{"compound": "Ba2Co3O8 (001)", "space_group": "No. 2", "system": "from the bulk band edges", "method": "ML-r2SCAN+U", "ionization potential (IP) [eV]": 3.0}
{"compound": "La2CrO6 (100)", "space_group": "No. 19", "system": "from the bulk band edges", "method": "ML-HSE06", "ionization potential (IP) [eV]": 7.1}